Compound	Symmetry	Theory	Result
Ta₂Si/c-BN (110)	-	ML-DFT (r2SCAN)	interface energy 3.96 J/m²
CuRe₈Ce₈Ca₇H₄₈	R3m, No. 160	ML-hybrid DFT (HSE06)	estimated band gap 0.75 eV